Estimates from a network trained on simulations for known or invented materials.

Crystal  Theory  Remark  Static dielectric constant
amorphous Hf71Ge29 oxide  ML-DFT (r2SCAN)  a learned potential made the glass  15.1
amorphous As₁₉S₈Se₁₀Te₆₃  ML-DFT (r2SCAN)  a learned potential made the glass  27.2
amorphous Si₀.₅₇Al₀.₄₃OxNy (N/(N+O) = 0.4)  ML-DFT (r2SCAN)  a learned potential made the glass  7.6
amorphous P₅₇Te₄₃  ML-DFT (r2SCAN)  a learned potential made the glass  24.2
amorphous As52Zr48 oxide  ML-DFT (r2SCAN)  a learned potential made the glass  13.3
amorphous Zn33Al33Sn17In17 oxide  ML-DFT (r2SCAN)  a learned potential made the glass  12.5
amorphous La65Ti26Al9 oxide  ML-DFT (r2SCAN)  a learned potential made the glass  23.4
amorphous B65Y22Al13 oxide  ML-DFT (r2SCAN)  a learned potential made the glass  7.6
amorphous Zr₀.₉₃Ti₀.₀₇O₂  ML-DFT (r2SCAN)  a learned potential made the glass  24.4
amorphous Si72Te28 oxide  ML-DFT (r2SCAN)  a learned potential made the glass  6.55
amorphous La54Si46 oxide  ML-DFT (r2SCAN)  a learned potential made the glass  15.0
amorphous HfO₂-WO₃-Y₂O₃ (35.6 mol% WO₃ and 14.9 mol% Y₂O₃, balance HfO₂)  ML-DFT (r2SCAN)  a learned potential made the glass  15.9